Surrogate-model predictions

Crystal & Functional & Remark & Result \\
\hline
BaAu₂P₄(001)/KNdTe₂(101̄4) junction & estimated r2SCAN+rVV10 & - & interface separation energy 0.62 J/m2 \\
Bi₂GeO₅(100)/BaHCl(001) junction & estimated r2SCAN+rVV10 & - & interface separation energy 0.49 J/m2 \\
PdSi(011) (MnP structure) covered by Ag(111) & estimated r2SCAN+rVV10 & this method has passed no lab check, and failed one on pairs that react & work of interfacial separation per unit area 2.1 J/m2 \\
Ni₃S₂(101̄1)/GaAs(110) junction & estimated r2SCAN+rVV10 & this method failed a lab check: work of separation & interface separation energy 0.65 J/m2 \\
IrO₂(110)/NdTe(100) junction & estimated r2SCAN+rVV10 & - & interface separation energy 3.01 J/m2 \\
NbPd₃(001)/ThRh₃(100) junction & estimated r2SCAN+rVV10 & - & interface separation energy 5.16 J/m2 \\
Pm-3m CoGa(110) on Fm-3m La(100) & estimated r2SCAN+rVV10 & - & interface separation energy 2.79 J/m2 \\
LuS(100)/Ti₈C₅(011̄2) junction & estimated r2SCAN+rVV10 & - & interface separation energy 1.66 J/m2 \\
Mo₃B₂(201)/TaB₂(101̄1) junction & estimated r2SCAN+rVV10 & - & interface separation energy 4.28 J/m2 \\
Cd(101̄1)/HfRu(111) junction & estimated r2SCAN+rVV10 & - & interface separation energy 3.17 J/m2 \\
HfO₂(100) (polar orthorhombic hafnia structure) covered by CoAl(110) & estimated r2SCAN+rVV10 & this method failed a lab check: a work of adhesion's change between two substrates & work of interfacial separation per unit area 1.48 J/m2 \\
Zn₂SnO₄(001) [spinel (100)]/PtGeSe(010) junction & estimated r2SCAN+rVV10 & - & interface separation energy 0.83 J/m2 \\